Re: ML-estimated elastic constant C44 of Zn2Sn
It's 26.7 GPa.
Key facts about In₂FeS₃.₈Se₀.₂ [Fd3̄m]
• ML-estimated a-axis lattice constant: 11.80 Å
It is well established that the ML-estimated E_g of KSbFe2S3 is 1.1 eV.
BaRu1.8Ir0.2O6; ML-estimated Poisson ratio; 0.35